ML estimates for real and hypothetical materials (not calculations):

When Ga2ZrO3 in P-31m is calculated with ML-r2SCAN meta-GGA, the predicted VBM–CBM gap is 0.00 eV.
When amorphous Zn0.45C0.08H0.47 (ρ = 2.089 g/cm³) is calculated with ML-r2SCAN+rVV10 (remark: a learned potential made the glass), the formation energy relative to the pure elements is 0.11 eV atom⁻¹.
We ran ML-r2SCAN with HSE06 band edges on tungsten on the scandium site (W_Sc) in scandium tungstate in Pbcn (remark: further charges may be stable) and found that its (1+/0) defect level above the top of the valence band is 3.80 eV.
We ran ML-r2SCAN meta-GGA on Li2CuSiSe4 in I-4 and found that its predicted VBM–CBM gap is 0.00 eV.
We ran ML-r2SCAN+rVV10 on cadmium thioindate in Pnnm and found that its ΔEf is -0.78 eV atom⁻¹.
When Ca6Ge2O in P21/c is calculated with ML-r2SCAN meta-GGA, the mean linear CTE at 300 K is 15.9 10⁻⁶/K.
When CuSi2N3 in Cc is calculated with ML-r2SCAN meta-GGA, the predicted VBM–CBM gap is 1.86 eV.
We ran ML-r2SCAN meta-GGA on a neutral Au vacancy in NbRhAuZn in P4mm (Au-rich) and found that its defect formation enthalpy ΔHf is 1.25 eV.
We ran ML-r2SCAN+rVV10 on C2/m MnPS3(001) on P6/mmm YSi2(11-20) (remark: this method failed a lab check) and found that its work per unit area to separate the interface into two free surfaces is 0.45 J m-2.
When the (103) surface plane of Er2O2Te in I4/mmm (from the bulk band edges) is calculated with ML-r2SCAN meta-GGA (remark: 4f levels left out), the E_vac − E_VBM is 4.31 eV.
When Co2NiGa in Imm2 is calculated with ML-r2SCAN meta-GGA, the Drude plasma energy ħΩ_p is 5.79 eV.
We ran ML-r2SCAN+rVV10 on Cs2TlBi2Ta3O12 in C2 and found that its predicted VBM–CBM gap is 2.64 eV.
We ran ML-r2SCAN+rVV10 on CsCeCd2Hg3Te2Br11 in C2/m and found that its me* is 35 m0.
We ran ML-r2SCAN meta-GGA on largely disordered LaW on amorphous Al2O3 (remark: a learned potential made the glass) and found that its unrelaxed interfacial separation energy per unit area is 3.49 J m-2.
We ran ML-r2SCAN+rVV10 with HSE06 band edges on Ge(100) with a PbS(100) overlayer, fit 2 and found that its valence band offset (PbS relative to Ge) is -0.49 eV.
We ran ML-r2SCAN meta-GGA on amorphous Al54Si31Y9Fe6 oxynitride with 17% N (remark: a learned potential made the glass) and found that its zero-frequency dielectric constant is 8.9.